Approximate values: calculated results with some random noise added.

For a Σ9(221) Mo grain boundary with the atom at the expanded site removed, we find the approximate r²SCAN segregation energy per defect to be -0.6 eV.
Density functional theory with approximate r2SCAN (Ansatz, on a learned potential's structure, mesh ang: 32) puts the segregation energy per defect for a Σ3 twist (110) grain boundary in W with O in hole 1 at about -1.51 eV.
We consider the second form of the Σ = 5 (210) CSL boundary in copper with C inserted at interstitial position 2 and O in place of Cu at the roomy position, for which the approximate HSE06 (Ansatz, on a learned potential's structure, coarse mesh) segregation energy per defect is about -1.02 eV.
For reference, the approximate r2SCAN (Ansatz, on a learned potential's structure, mesh ang: 32) segregation energy per defect for the S-doped Mo Σ9(221) grain boundary (interstitial site 2) is about -3.00 eV.
Turning to a Σ27(115) CSL boundary in copper with interstitial S in void 1 and S substituted for the loosely packed Cu atom in the 2-fold cell, the approximate r2SCAN (VASP, on a learned potential's structure, coarse mesh) segregation energy per defect amounts to about -1.1 eV.
The approximate r2SCAN (Ansatz, on a learned potential's structure, coarse mesh) prediction for the segregation energy per defect of a Σ9(221) grain boundary in Cu with C in hole 1 and C in hole 3 and O for its roomy atom and S for its tight atom is about -0.2 eV.
With the approximate r²SCAN functional, the segregation energy per defect for W Σ3(112) GB (3× cell, F_i at site 1, Si_i at site 3, S_W at the compressed site) works out to about 0.12 eV.
Next is a Σ5 (100) twist grain boundary in Cu with vacancies at both the loose site and the tight site, where approximate r²SCAN puts the segregation energy per defect at -0.42 eV.
Question: For a (112̄4) grain boundary in Ru with interstitial C at site 2, what is the segregation energy per defect in approximate r2SCAN (Ansatz, on a learned potential's structure, mesh ang: 48)? Answer: about -1.05 eV.
The segregation energy per defect that approximate r²SCAN assigns to a Σ17(334) GB in Mo with S occupying interstitial position 3 is about -2.5 eV.
[approximate LDA (Quantum ESPRESSO, on a learned potential's structure, mesh ang: 48)] The segregation energy per defect for the Σ3(111) grain boundary of rhodium with solute H in interstice 1 is about -0.3 eV.
Density functional theory with approximate r²SCAN puts the segregation energy per defect for a co-doped Ru (202̄1) grain boundary (O at interstitial position 1, H at interstitial position 3, Cl on the large-volume substitutional site) at about -1.45 eV.
